Estimates from a network trained on simulations for known or invented materials (not calculations).

Zr5Sb3 in P63/mcm
functional: ML-r2SCAN, quasi-harmonic to first order
mean linear thermal expansion at 300 K by r2SCAN: 9.7 10⁻⁶/K